Formula  Symmetry  Functional  Result
Ba10Ca16Si13  #62  ML-r2SCAN meta-GGA  bulk modulus 32.9 GPa
CaYO(BO3)  Cc  ML-r2SCAN meta-GGA  static dielectric constant 11.4